Estimated by a model fitted to DFT

When Nb substituting for Zn complexed with vanadium at an interstitial site in wurtzite ZnO is calculated with ML-predicted DFT-HSE06, the binding energy (positive if they attract) (Nb_Zn(+2) + vanadium_i(+1) → Nb_Zn–vanadium_i(+3)) is -0.75 eV. When interstitial Li with Nb occupying one Al site as its nearest neighbour in corundum (Al2O3) is calculated with ML-estimated HSE06, the stabilization energy of the pair in Nb_Al(-1) + Li_i(-1) → Nb_Al–Li_i(-2) is 1.61 eV. We ran ML-predicted HSE06 on a vacancy left by a missing Al atom directly beside a vacancy on the Al sublattice in rhombohedral LaAlO3 (R-3c) and found that its pair binding energy (v_Al(-3) + v_Al(-1) → v_Al–v_Al(-4)) is 0.05 eV. When an extra C atom between lattice sites adjacent to Cl at an interstitial site in wurtzite GaN is calculated with ML-predicted HSE06, the pair binding energy at total charge +2 is 0.44 eV. We ran estimated HSE06 on substitutional Zn on the Ga site immediately neighbouring Mg substituting for Ga in zinc-blende GaSb and found that its association energy for Mg_Ga(-1) + Zn_Ga(-1) → Mg_Ga–Zn_Ga(-2) is -0.25 eV. We ran ML-estimated HSE06 on interstitial H beside C replacing a Hf atom in HfO2 (Pca21) and found that its defect-pair binding energy for C_Hf(0) + H_i(+1) → C_Hf–H_i(+1) is 1.41 eV. We ran surrogate HSE06 on an extra Li atom between lattice sites adjacent to a single Co interstitial in zinc-blende SiGe (an ordered alloy) and found that its binding energy for Co_i(+1) + Li_i(+1) → Co_i–Li_i(+2) is -0.17 eV. When Sn on In's site next to Y on Ga's site in CuAu-I ordered InGaAs2 (P-4m2) (an ordered alloy) is calculated with surrogate HSE06, the binding energy (positive if they attract) (Fermi level at the conduction band's bottom) is 0.02 eV.